According to ML-HSE06, BaY2MnS5 (411) (I4/mcm) (from the bulk band edges) has an ionization potential of 5.7 eV. At the ML-HSE06 level, V2SiSe4 (101) (Pnma) (from the bulk band edges) shows an ionization potential of 5.4 eV. According to ML-HSE06, SrAl2S2Se2 (110) (Cccm) (from the bulk band edges) has an ionization potential of 6.7 eV. According to ML-r2SCAN, Ti4Tc2Ge3O18 (2-1-11) (P-31m) (from the bulk band edges) has an ionization potential of 6.7 eV. According to ML-r2SCAN, the (010) surface plane of Li3BS3 (lithium orthothioborate) (C2/c) (from the bulk band edges) has an ionization potential of 5.7 eV. According to ML-r2SCAN, Sc2HoRuO6 (210) (Fm-3m) (from the bulk band edges) (remark: 4f levels left out) has an ionization potential of 4.1 eV. According to ML-HSE06, Ba3MgSn2 (110) (Ibam) (from the bulk band edges) has an ionization potential of 2.2 eV. According to ML-r2SCAN+U, KUWO6 (100) (Imma) (from the bulk band edges) has an ionization potential of 4.8 eV.